stack of two AgPt monolayers
functional: ML-r²SCAN+rVV10
remark: this method failed a lab check
work of separation: 0.464 J/m²

bilayer CrCuP2Se6
functional: ML-r²SCAN+rVV10
remark: this method failed a lab check
work of separation: 0.274 J/m²

stack of two MnLuS<sub>2</sub>F monolayers
functional: ML-r²SCAN+rVV10
remark: this method failed a lab check
work of separation: 0.382 J/m²

bilayer TaOsS4
functional: ML-r²SCAN+rVV10
remark: this method failed a lab check
work of separation: 0.362 J/m²